Surrogate-model predictions

ML-predicted DFT (r2SCAN) run on NiSi2 in Fm-3m, H migration by the interstitial mechanism, fluorite-type finished: migration barrier = 0.64 eV
ML-estimated DFT (r2SCAN) run on rutile titanium dioxide, Br_{i} migration, charge state +3 finished: migration barrier = 1.17 eV
surrogate hybrid DFT (HSE06) run on h-boron nitride, N_{i}-Ta_{B} complex finished: binding energy (positive if they attract) (Ta_B(0) + N_i(-2) → Ta_B–N_i(-2)) = 3.69 eV
ML-predicted hybrid DFT (HSE06) run on diamond cubic silicon, F_{i}-Pd_{Si} complex finished: binding energy (positive if they attract) (between neutral defects) = 1.34 eV
estimated hybrid DFT (HSE06) run on beta-gallium oxide, Si_{Ga}-Ag_{Ga} complex (remark: shallow levels aren't counted) finished: transition level above valence band (0/-1) = 1.64 eV
estimated hybrid DFT (HSE06) run on zinc blende gallium phosphide, Zn_{Ga}-K_{Ga} complex finished: binding energy (positive if they attract) (K_Ga(0) + Zn_Ga(-1) + h⁺ → K_Ga–Zn_Ga(0)) = 0.56 eV
ML-estimated DFT (r2SCAN) run on rock salt magnesium oxide, Na_{i} migration, charge state +1 finished: migration barrier = 1.09 eV
ML-hybrid DFT (HSE06) run on wurtzite gallium nitride in P63mc, N_{i}-Hf_{Ga} complex finished: binding energy (positive if they attract) (Fermi level at the conduction band's bottom) = 1.47 eV
ML-hybrid DFT (HSE06) run on α-alumina, Fe_{Al}-Fe_{Al} complex finished: binding energy (positive if they attract) (Fermi level at the conduction band's bottom) = -0.81 eV
ML-DFT (r2SCAN) run on tetragonal tin monoxide, Zr_{i} migration, charge state +4 finished: migration barrier = 1.36 eV
estimated hybrid DFT (HSE06) run on 2H-tungsten disulfide, F_{i}-Cl_{S} complex finished: binding energy (positive if they attract) (between neutral defects) = 1.88 eV
ML-hybrid DFT (HSE06) run on sinoite (disilicon dinitride oxide), Ti_{Si}-Ti_{Si} complex (remark: shallow levels aren't counted) finished: transition level above valence band (0/-1) = 4.2 eV